Surrogate-model predictions for known or invented materials (not first-principles results).

We ran ML-r2SCAN on amorphous SiO2/HfO2 with an oxide layer of 75% Ce and 25% Sc (remark: a learned potential made the glass; this method failed a lab check; the HfO2 is largely crystalline) and found that its change in threshold voltage is -0.438 V.

When GaNb3N6 [Pnma, orthorhombic] is calculated with ML-r²SCAN and HSE06, the optical permittivity ε_opt is 10.2.

When a lithium interstitial (Li_i) in Ca2GeAs2 [P2_1/c, monoclinic] is calculated with ML-r²SCAN+rVV10 with HSE06 band edges (remark: further charges may be stable), the transition level ε(+/0) measured from the VBM is 0.88 eV.

We ran ML-r2SCAN on the LaMn4Ru (010) surface [Cmmm, orthorhombic] and found that its WF is 2.76 eV.